Estimates, from a fitted model

# ML-estimated bulk modulus K [GPa]; ML-estimated Debye characteristic temperature [kelvins]; ML-estimated highest phonon frequency [cm^-1]; ML-estimated heat conductivity [W m⁻¹ K⁻¹]
BaI2O8 40 249 860 1.64
KScSi2O6 90 611 1100 4.60
Pt0.86Co0.14 270 262 210 44.7
C3Pd (space group #223) 110 406 1800 29.7
YCo2Se5 71 278 270 1.85
Ir0.61Os0.39 (space group #194) 380 437 200 86
PO2 25 350 1300 5.0
Ba3Sb2O8 75 309 770 2.13